Properties predicted by machine learning (not first-principles results):

Task: estimate the ML-r2SCAN+rVV10 with HSE06 band edges result for SnSe monolayer supported on HfSiS (remark: this method failed a lab check).
Answer: electron barrier 1.30 eV

Task: estimate the ML-r2SCAN+rVV10 with HSE06 band edges result for monolayer InSe on AuIn2(111) (remark: this method failed a lab check).
Answer: electron barrier 0.20 eV

Q: What does ML-r2SCAN+rVV10 with HSE06 band edges give for TiS3 monolayer supported on W(110) (remark: this method failed a lab check)?
A: The electron barrier is -0.06 eV.

Q: What does ML-r2SCAN+rVV10 with HSE06 band edges give for GaS monolayer supported on Pt(110) (remark: this method failed a lab check)?
A: The electron barrier is 1.03 eV.

Q: What does ML-r2SCAN+rVV10 with HSE06 band edges give for WSe2 monolayer supported on ZrSiTe (remark: this method failed a lab check)?
A: The electron barrier is 1.43 eV.

Task: estimate the ML-r2SCAN+rVV10 with HSE06 band edges result for phosphorene monolayer supported on ZrN(100) (remark: this method failed a lab check).
Answer: electron barrier 0.12 eV

Task: estimate the ML-r2SCAN+rVV10 with HSE06 band edges result for h-BN monolayer supported on NiSi2(111) (remark: this method failed a lab check).
Answer: electron barrier 3.20 eV

Task: estimate the ML-r2SCAN+rVV10 with HSE06 band edges result for MoSSe monolayer (Se side down) supported on MoSi2(110) (remark: this method failed a lab check).
Answer: electron barrier 0.65 eV

Q: What does ML-r2SCAN+rVV10 with HSE06 band edges give for SnO monolayer supported on Fe(110) (remark: this method failed a lab check)?
A: The electron barrier is 1.66 eV.

Q: What does ML-r2SCAN+rVV10 with HSE06 band edges give for PdSe2 monolayer supported on Al(111) (remark: this method failed a lab check)?
A: The electron barrier is 0.93 eV.

Task: estimate the ML-r2SCAN+rVV10 with HSE06 band edges result for SnS2 monolayer supported on Al(110) (remark: this method failed a lab check).
Answer: electron barrier 0.89 eV

Task: estimate the ML-r2SCAN+rVV10 with HSE06 band edges result for monolayer BiOBr on TiC(100) (remark: this method failed a lab check).
Answer: electron barrier -0.20 eV